These calculated values have been blurred a little, so none is exact.

Approximate r2SCAN puts the barrier to migration along the (0 0 1) plane for the O–vacancy pair moving on the Se sublattice in bulk 2H-WSe2 (charge state 0) at 3.30 eV.
Density functional theory with approximate r2SCAN puts the migration energy (Em) for three-dimensional transport for interstitial Mo (Mo(i)) diffusion in rhombohedral LaAlO3 (charge state +2, unpaired electrons: 4) (remark: If the spin changes on the way, to 2 unpaired electrons, the barrier in r2SCAN could be as low as 0.89 eV; If the spin changes on the way, to 2 unpaired electrons, the barrier in HSE06 could be as low as 0.89 eV; If the spin changes on the way, to 0 unpaired electrons, the barrier in r2SCAN in the smaller cell could be as low as 1.03 eV; In r2SCAN, in the smaller cell, this record's own spin lies at only 1.24 eV at the highest saddle of the path with 0 unpaired electrons) at about 2.19 eV.
Note that the approximate HSE06 migration energy (Em) for three-dimensional transport for interstitial Li (Li(i)) diffusion in bixbyite Sc2O3 (charge state +1) is 0.4 eV.
For the migration energy (Em) for three-dimensional transport for the Mn–vacancy pair moving on the Mo sublattice in bcc Mo, the approximate r2SCAN value is 1.26 eV.
Turning to interstitial Ag (Ag(i)) diffusion in β-Si3N4 (charge state 0, unpaired electrons: 1), the approximate HSE06 migration barrier along [0 0 1] amounts to 0.03 eV.
Modelling interstitial Ti (Ti(i)) diffusion in zinc-blende AlAs (charge state +1, unpaired electrons: 3) with approximate HSE06, one finds that the migration energy (Em) for three-dimensional transport is 1.9 eV.
